Surrogate-model predictions

At the estimated r2SCAN+rVV10 level, P21/m Bi2In4S9(100) on P-3m1 SrZn2P2(10-11) shows an ideal work of separation (W_sep) of 0.44 J m⁻². At the estimated r2SCAN+rVV10 level, Ir(111)/Zr3Te(100) shows an ideal work of separation (W_sep) of 4.14 J m⁻². At the estimated r2SCAN+rVV10 level, Pnma SrRuO3(100) on Fm-3m CaF2(110) (remark: this method failed a lab check: work of separation) shows an ideal work of separation (W_sep) of 1.22 J m⁻². At the estimated r2SCAN+rVV10 level, Ti5Si3(10-10)/LaMg3(110) shows an ideal work of separation (W_sep) of 2.7 J m⁻². At the estimated r2SCAN+rVV10 level, SrMg2Bi2(0001)/hexagonal CdSe(0001)A shows an ideal work of separation (W_sep) of 1.03 J m⁻². According to estimated r2SCAN+rVV10, YF3(101)/La3TaO7(110) has an ideal work of separation (W_sep) of 1.16 J m⁻². At the estimated r2SCAN+rVV10 level, TiAlN2(001) [rock salt (100)]/AgAlO2(10-10) (remark: this method failed a lab check: work of separation) shows an ideal work of separation (W_sep) of 2.1 J m⁻². According to estimated r2SCAN+rVV10, Hf3Ge(100)/PtSb(10-10) has an ideal work of separation (W_sep) of 3.12 J m⁻².